Approximate values: calculated results with some random noise added.

Turning to interstitial fluorine diffusion in gallium oxide Ga2O3 (C2/m, β-phase, q=-1), the approximate r2SCAN migration barrier (along [0 1 0]) amounts to 0.0 eV.
Density functional theory with approximate r2SCAN puts the migration barrier (in all three dimensions) for interstitial platinum diffusion in strontium titanium oxide SrTiO3 (I4/mcm, tetragonal, q=+2) at 2.89 eV.
Based on approximate r2SCAN, the migration barrier (along [0 1 0]) for Ta migration by the interstitial mechanism in Al2O3 (C2/m, θ-phase, charge +5) (remark: r2SCAN's barrier changed by +0.77 eV from the smaller supercell to the larger, so it may not be converged in the cell's size; In r2SCAN a form with the displaced host atom further from the guest, or the host further rearranged, lies up to 0.3 eV below the lowest compact form; The r2SCAN search in 240 sites also met a path whose top is at only about 2.1 eV) is estimated at about 2.02 eV.
The approximate r2SCAN number for the migration barrier (along [0 0 1]) of Be migration by the interstitial mechanism in HfSiO4 (I41/amd, zircon-type, charge +2) is 0.14 eV.
For a system consisting of interstitial arsenic diffusion in Si2N2O (Cmc21, orthorhombic, q=-1), the approximate r2SCAN migration barrier (along [0 0 1]) is 0.87 eV.
Note that the approximate HSE06 migration barrier (along [0 0 1]) for Ta migration by the vacancy mechanism in ZrO2 (P21/c, monoclinic, on Zr's site, paired with a vacancy of Zr, charge -3) is about 3.64 eV.
Approximate r2SCAN | interstitial nickel diffusion in ordered In0.5Ga0.5As (P-4m2, ordered zinc-blende, q=0) | migration barrier (in all three dimensions) | about 0.3 eV
With exchange and correlation described by approximate r2SCAN, the migration barrier (in all three dimensions) for migration of the Pd_Ni–v_Ni pair in nickel silicide NiSi (Pnma, orthorhombic) is about 2.4 eV.
With the approximate HSE06 functional, the migration barrier (within the (0 0 1) plane) for Pd migration by the interstitial mechanism in La2O3 (P-3m1, hexagonal, charge 0) works out to about 0.4 eV.
If you need the migration barrier (along [0 0 1]) for interstitial sulfur diffusion in HfSiO4 (I41/amd, zircon-type, q=-2) (remark: In r2SCAN a form with the displaced host atom further from the guest, or the host further rearranged, lies up to 0.7 eV below the lowest compact form), approximate r2SCAN gives 0.2 eV.
Modelling Be migration by the interstitial mechanism in SrTiO3 (I4/mcm, tetragonal, charge +2) with approximate r2SCAN, one finds that the migration barrier (in all three dimensions) is about 1.4 eV.
